NaErSiO₄ (space group Pnma, #62), evaluated at temperature T = 300 K
functional: ML-DFT-r2SCAN
lattice thermal conductivity at a grain size of 100 nm: 3.62 W/(m K)